Machine-learning estimates, not calculations

Diffusion of La-site Ta via La vacancies in hexagonal La₂O₃ [P3̄m1] (q = -3) was studied in ML-predicted r²SCAN, where its migration barrier equals 1.91 eV. Diffusion of C-site Au via C vacancies in 3C-SiC [F4̄3m] (q = +1) was studied in estimated HSE06, where its migration barrier equals 4.53 eV. Within surrogate HSE06, Ta migration by the vacancy mechanism in Al2O3 [C2/m] (θ-phase, on Al's site, paired with a vacancy of Al, charge -1) is found to have a migration barrier of 2.76 eV. Within surrogate r²SCAN, Re migration by the vacancy mechanism in YOF [R-3m] (rhombohedral, on Y's site, paired with a vacancy of Y, charge +1) is found to have a migration barrier of 3.59 eV. Within ML-r²SCAN, C interstitial migration in ZnSe (q = 0) is found to have a migration barrier of 1.01 eV.